Machine-learning estimates, not calculations

Task: estimate the ML-estimated HSE06 hybrid DFT result for the Mn–vacancy pair moving on the C sublattice in 4H-SiC (P63mc, hexagonal) (neutral).
Answer: migration barrier 4.62 eV